Surrogate-model predictions for real and hypothetical materials (not calculations)

Within ML-r2SCAN meta-GGA, Ti₄TaRh₃ in P4/mmm, No. 123 is found to have an unscreened plasma frequency of 4.04 eV.
Within ML-r2SCAN+rVV10, Sc₄AlN₃ in P6₃/mmc, No. 194 is found to have an unscreened plasma frequency of 3.63 eV.
TbYbV2Zn8 in F-43m was studied in ML-r2SCAN meta-GGA, where its unscreened plasma frequency equals 2.32 eV.
Within ML-r2SCAN meta-GGA, Ba₇SrIn₃Sn₂₁Au₈ in I4mm, No. 107 is found to have an unscreened plasma frequency of 2.69 eV.